# Approximate values from a learned model for real and hypothetical materials

Crystal, Symmetry, Functional, Result
CrO5Sr3, I4/mcm, ML-r2SCAN meta-GGA, mean linear CTE at 300 K 14.5 ppm/K
C3O8Sn, P1, ML-r2SCAN meta-GGA, mean linear CTE at 300 K 12.4 ppm/K
La4Ga4CoPtRh3, Imm2, "ML-r²SCAN, quasi-harmonic to first order", mean linear thermal expansion coefficient at 300 K from r2SCAN 11.5 ppm/K
NdNiBN, P4/nmm, ML-r2SCAN meta-GGA, mean linear CTE at 300 K 9.0 ppm/K